{"formula": "amorphous 52.3SiO2–16.3Y2O3–26.7MgO–4.7SrO (mol%)", "xc": "ML-HSE06", "remark": "a learned potential made the glass", "estimated gap with tail states [eV]": 5.57}
{"formula": "amorphous Ga32Ge10As4Se54", "xc": "ML-HSE06", "remark": "a learned potential made the glass", "estimated gap without tail states [eV]": 2.38}
{"formula": "amorphous Mg53La27Si10Ti10 oxide", "xc": "ML-HSE06", "remark": "a learned potential made the glass", "estimated gap with tail states [eV]": 4.81}
{"formula": "amorphous Y0.58Si0.25Ti0.1Al0.07O1.303N0.248", "xc": "ML-HSE06", "remark": "a learned potential made the glass", "estimated gap with tail states [eV]": 3.96}